Formula & Space group & Case & Method & Remark & Result \\
\hline
KCuPO$_4$·Ga$_2$O & P2$_1$/c & - & ML-HSE06 & - & predicted E$_g$ 3.3 eV \\
KZr$_3$Te$_6$ & P$\bar{3}$m1 & - & ML-r2SCAN & - & shear modulus of elasticity 14 GPa \\
Al$_3$Co$_3$Ni$_7$MoO$_{21}$ & R3 & - & ML-r2SCAN+U & - & m$_e$* 4 m_e \\
amorphous Mo56Nb28Si16 oxide & - & - & ML-r2SCAN with HSE06's shift & a learned potential made the glass; this method failed a lab check & predicted band gap energy by the Tauc method 4.0 eV \\
Sr2BiNbO6 & Cmc21 & - & ML-r2SCAN & - & effective mass of holes 4 m_e \\
K/4H-SiC (000$\bar{1}$) Schottky junction & - & - & ML-r2SCAN with HSE06 band edges & this method failed a lab check & n-type Schottky barrier 3.1 eV \\
Lu(HSeO3)(SeO3)·2H2O & P212121 & - & ML-r2SCAN+rVV10 & - & m$_e$* 5 m_e \\
Sc$_3$Mg$_2$Ag$_3$ & Immm & - & ML-r2SCAN & - & bulk resistivity at room temperature 30 uOhm cm \\
Ca$_3$Cu$_2$O$_5$ & Immm & one copper and one calcium atom with their lattice sites swapped, charge: 0 & ML-r2SCAN & - & antisite pair formation energy (nearby sites) 2.5 eV \\
Pd$_2$Ga/ZnS (110) Schottky junction & - & - & ML-r2SCAN with HSE06 band edges & this method failed a lab check & n-type Schottky barrier 1.6 eV \\
Na$_2$Sc & P6$_3$/mmc & - & ML-r2SCAN+rVV10 & - & shear modulus of elasticity 7 GPa \\
C$_3$H$_7$TeNS$_6$ & P$\bar{1}$ & - & ML-r2SCAN+rVV10 & - & effective mass of holes 4 m_e \\
Ge$_3$O$_4$ & P4$_2$/mbc & C$_\text{O}$, in the growth that favours it most & ML-r2SCAN with HSE06 band edges & further charges may be stable & formation energy with the Fermi level at midgap 2.6 eV \\
Mg$_3$GeO$_5$ & R$\bar{3}$m & V$_\text{O}$ migration, ion charge: -2, path: the easiest & ML-HSE06 on a learned potential's paths & - & E$_m$ 1.0 eV \\
olivine LiNiAsO$_4$ & - & - & ML-r2SCAN+U & - & ΔE$_f$ -1.7 eV/atom \\
Na$_2$B$_2$O$_4$(OH)$_4$·6H$_2$O & P$\bar{1}$ & - & ML-r2SCAN+rVV10 & - & predicted E$_g$ 5.1 eV \\